Surrogate-model predictions for materials that may not exist

According to ML-r2SCAN+rVV10 with HSE06 band edges, tetragonal ZnSnAs<sub>2</sub>(110) grown on cubic VFeSb(110) has a valence offset (film less substrate) of 0.03 eV.
At the ML-r2SCAN+rVV10 with HSE06 band edges level, R-3m Bi2Se3(0001) on Pbcn BiVO4(010) shows a valence offset (film less substrate) of 2.08 eV.
At the ML-r2SCAN+rVV10 with HSE06 band edges level, cubic CaF<sub>2</sub>(110) grown on cubic LuN(100) shows a valence offset (film less substrate) of -6.03 eV.
At the ML-r2SCAN+rVV10 with HSE06 band edges level, P-4m2 AlGaAs2(100) [zincblende (110)] on P4/nmm BiOI(001) shows a valence offset (film less substrate) of 1.70 eV.